# Properties predicted by machine learning for known or invented materials (not simulated directly)

Cu2CdGeSe2S2 [Fmm2, no. 42], Mg substituting for Cu; ML-HSE06 (remark: further charges may be stable); transition level above valence band (+1/0) 1.2 eV
strontium calcium silicide SrCaSi [Pnma, no. 62], La substituting for Sr; ML-r2SCAN with HSE06 band edges (remark: further charges may be stable); transition level above valence band (+1/0) 0.9 eV
sodium indium gallium oxide Na2InGaO4 [P-3m1, no. 164], H at an interstitial site; ML-r2SCAN with HSE06 band edges (remark: further charges may be stable); transition level above valence band (+1/0) 3.6 eV
LaSi4Ni8O14F7 [P-1, no. 2], Te substituting for F; ML-r2SCAN with HSE06 band edges (remark: further charges may be stable); transition level above valence band (+1/0) 2.0 eV